Approximate values from a learned model for known or invented materials (not simulated directly)

With ML-r²SCAN, we obtain for orthorhombic CsBrO$_{2}$ in No. 63 an electron effective mass m* of 1.03 m₀.